Values estimated by a neural network for real and hypothetical materials (not simulated directly):

AgAlHfPd (space group R3) | ML-r2SCAN | elastic stiffness C33: 209 GPa
Ga$_8$NiPt$_2$Sr$_2$Tb (space group Pm) | ML-r2SCAN | elastic stiffness C33: 129 GPa
RhPdTaO6 (space group P42nm) | ML-r2SCAN | elastic stiffness C33: 456 GPa
Al$_2$As$_6$B$_2$Zn (space group I-42d) | ML-r2SCAN+rVV10 and r2SCAN | elastic stiffness C33: 153 GPa
Ni$_2$Sr$_2$Y$_3$ (space group C2/m) | ML-r2SCAN | elastic stiffness C33: 53 GPa
TaPtSb (space group P63/mmc) | ML-r2SCAN | elastic stiffness C33: 240 GPa
FeRu$_3$Si$_4$ (space group R3) | ML-r2SCAN | elastic stiffness C33: 403 GPa
AlInTaTi$_6$ (space group Pmm2) | ML-r2SCAN | elastic stiffness C33: 200 GPa
In$_2$MgPt$_3$Sn$_4$ (space group P-4m2) | ML-r2SCAN | elastic stiffness C33: 134 GPa
Al$_4$IrPtSc$_2$ (space group Amm2) | ML-r2SCAN | elastic stiffness C33: 191 GPa
H$_5$Na$_4$Rh (space group I4/mmm) | ML-r2SCAN | elastic stiffness C33: 65 GPa
BiCr$_2$InS$_6$ (space group P2$_1$/m) | ML-r2SCAN | elastic stiffness C33: 88 GPa
BaF$_7$InMg (space group P2$_1$/c) | ML-r2SCAN+U | elastic stiffness C33: 108 GPa
Ca$_2$Cu$_4$Ga$_3$Ge (space group P-4m2) | ML-r2SCAN | elastic stiffness C33: 118 GPa
Cu$_6$Hf$_6$LaO$_{21}$Sr$_2$ (space group P1) | ML-r2SCAN | elastic stiffness C33: 280 GPa
Ge$_2$SbSe$_3$ (space group P2$_1$/m) | ML-r2SCAN+rVV10 | elastic stiffness C33: 40 GPa